These calculated values have been blurred a little, so none is exact

Crystal	Symmetry	System	Theory	Result
gallium phosphide	-	zinc-on-gallium substitution next to an oxygen-on-phosphorus substitution	approximate HSE	pairing energy (positive if bound) for O_P^+ + Zn_Ga^- → (O_P–Zn_Ga)^0 0.86 eV
4H-SiC	P63mc	Cl on C's site next to interstitial O	approximate HSE	transition level (3+/+) above E_v 0.56 eV
MgO	Fm-3m	Na on Mg's site next to a vacancy of O	approximate HSE	pairing energy (positive if bound) for Na_Mg^- + V_O^2+ → (Na_Mg–V_O)^+ 1.35 eV
gallium antimonide	-	zinc-on-gallium substitution next to a silicon-on-antimony substitution	approximate HSE	pairing energy (positive if bound) for neutral pair from neutral constituents -0.73 eV
gold	-	vacancy-mediated tungsten diffusion on the gold sublattice	approximate r²SCAN	migration barrier in all three dimensions 1.4 eV
zinc-blende CdTe	F-43m	Ga on Cd's site next to a vacancy of Te	approximate HSE	pairing energy (positive if bound) for Ga_Cd^+ + V_Te^0 → (Ga_Cd–V_Te)^+ 0.3 eV
zincblende zinc sulphide	-	vacancy-mediated cadmium diffusion on the zinc sublattice, -2 charge state	approximate r²SCAN	migration barrier in all three dimensions 1.03 eV
c-indium(III) oxide	-	sulfur-on-oxygen substitution	approximate HSE	transition level (2+/0) above E_v 1.32 eV
rutile SnO2	P42/mnm	Nb on Sn's site next to Zn on Sn's site	approximate HSE	pairing energy (positive if bound) for Nb_Sn^+ + Zn_Sn^- → (Nb_Sn–Zn_Sn)^0 0.67 eV
aluminum nitride	-	zinc-on-aluminum substitution next to a calcium-on-aluminum substitution	approximate HSE	donor level (+/0) above E_v 0.26 eV
zirconium silicate	I4_1/amd	hydrogen interstitial defect next to an aluminum-on-silicon substitution	approximate HSE	pairing energy (positive if bound) for Al_Si^- + H_i^+ → (Al_Si–H_i)^0 0.97 eV
beta-silicon nitride	-	hydrogen interstitial defect next to a phosphorus-on-silicon substitution	approximate HSE	pairing energy (positive if bound) for neutral pair from neutral constituents 3.08 eV